Estimates, from a fitted model

compound | ML-estimated heat of formation [eV/atom]
SrAs<sub>2</sub>O<sub>6</sub>, -2.1
BeGe<sub>7</sub>N<sub>10</sub>, -0.32
Co<sub>10.15</sub>Mo<sub>2.85</sub>, -0.03
Mo<sub>7</sub>C<sub>3</sub>, -0.13
CrN<sub>0.291</sub>C<sub>0.679</sub>, -0.26
Y5Tc2, -0.12
ZnTi<sub>2</sub>K<sub>6</sub>Cl<sub>16</sub>, -2.0
Ge<sub>2</sub>Hg<sub>6</sub>S<sub>7</sub>, -0.29
MnCr<sub>2</sub>O<sub>4</sub>F<sub>2</sub>, -2.4
DyTeI, -1.6
MgRhF5, -2.6
Mg<sub>3</sub>Si<sub>3</sub>N<sub>2</sub>O<sub>12</sub>, -2.4
Ag<sub>9</sub>Co<sub>3</sub>MgRb<sub>2</sub>F<sub>22</sub>, -2.0
ScSe2, -1.5
Cl<sub>14</sub>Se<sub>2</sub>Sr<sub>3</sub>, -1.5
NaH2O (Fddd), -1.1
Mn<sub>2</sub>WO<sub>3.8</sub>S<sub>0.2</sub>, -2.0
BaDy$_{2}$CuS$_{5}$, -2.0
Ge<sub>3</sub>O<sub>8</sub>, -1.3
Zr<sub>2</sub>Rb<sub>2</sub>O<sub>5</sub>, -3.1
InCe, -0.58
MgAs<sub>3</sub>, -0.31
potassium gallium disulfide, -1.3
PdCoK<sub>2</sub>Br<sub>4</sub>Cl<sub>2</sub>, -1.3
Mo1.47Rh0.53 (Pmma), -0.05
Cd<sub>2</sub>Mg<sub>3</sub>TeSe<sub>4</sub>, -1.1
AgKS (Pnma), -0.80
La7S6Cl9, -2.7
NaHoCl4, -2.4
CuK<sub>2</sub>Br<sub>2</sub>I, -1.4
Pd<sub>13</sub>Ge<sub>5</sub>, -0.50
Ba<sub>6</sub>Si<sub>5</sub>C<sub>2</sub>, -0.39